Surrogate-model predictions for possibly hypothetical materials (not first-principles results)

According to ML-r2SCAN, yttrium palladium antimonide (Y₂Pd₆Sb₃) in P-62m, no. 189 has a stiffness matrix element C44 of 26.3 GPa.

According to ML-r²SCAN+rVV10, Mg4In3Bi4 in F-43m has a stiffness matrix element C44 of 8.6 GPa.

At the ML-r2SCAN level, zirconium titanium carbide (Zr₃Ti₄C₅) in P4/mmm, no. 123 shows a stiffness matrix element C44 of 110.9 GPa.

At the ML-r2SCAN level, HfTi2CoMo3C4 in I4mm shows a stiffness matrix element C44 of 125.0 GPa.

At the ML-r²SCAN+U level, scandium chromium vanadium sulfide (Sc₂CrVS₆) in R3, no. 146 shows a stiffness matrix element C44 of 45.5 GPa.

At the ML-r2SCAN level, the Mg-Sn compound MgSn₂ in I4/mcm, no. 140 shows a stiffness matrix element C44 of 8.8 GPa.

At the ML-r2SCAN level, the Sr-Er-Mg-Ni compound SrErMgNi in F-43m, no. 216 shows a stiffness matrix element C44 of 20.8 GPa.

At the ML-r²SCAN+U level, lanthanum manganese aluminum oxide (LaMnAlO₆) in P-31c, no. 163 shows a stiffness matrix element C44 of 62.3 GPa.

At the ML-r2SCAN level, the Ta-Tc-Mn compound Ta₃TcMn₂ in P4/mmm, no. 123 shows a stiffness matrix element C44 of 102.2 GPa.

According to ML-r2SCAN, La5Sn3S in P63/mcm has a stiffness matrix element C44 of 34.5 GPa.

At the ML-r2SCAN level, lutetium molybdenum nitride (LuMoN₃) in C2/c, no. 15 shows a stiffness matrix element C44 of 52.6 GPa.

According to ML-r2SCAN, the Y-Cr-Ba compound YCrBa₁₁ in C2/m, no. 12 has a stiffness matrix element C44 of 8.1 GPa.

At the ML-r²SCAN+rVV10 level, AcMnBi2 in I4/mmm shows a stiffness matrix element C44 of 34.6 GPa.

At the ML-r2SCAN level, vanadium boride (V₅B₆) in Cmmm, no. 65 shows a stiffness matrix element C44 of 243.0 GPa.

At the ML-r²SCAN+rVV10 level, AgInTeSe in I2₁2₁2₁, no. 24 shows a stiffness matrix element C44 of 16.6 GPa.

According to ML-r2SCAN, MgZrAg3 in Cmcm has a stiffness matrix element C44 of 35.9 GPa.